Estimates, from a fitted model

For each compound: ML-estimated volume per atom [Å³]; ML-estimated incompressibility [GPa]; ML-estimated Debye characteristic temperature [kelvin]; ML-estimated formation enthalpy [eV/at.]; ML-estimated shear modulus [GPa]
MnSr3O [Pm-3m, cubic] = 28.3 38.7 230 -1.14 21
BaCuO3 = 14.04 81 300 -1.66 28
AlRbGeO4 = 16.06 51 370 -2.61 29
PrH2BrO2 = 13.85 52 300 -2.24 28
Cr2GeO4 [Fddd, orthorhombic] = 11.16 131 500 -2.05 72
CsZrF5 = 17.58 21.3 210 -3.80 12
Rb2CrP2O9 [Pmmn] = 15.88 28.8 290 -2.33 16
AuMnMg = 17.34 74 250 -0.34 36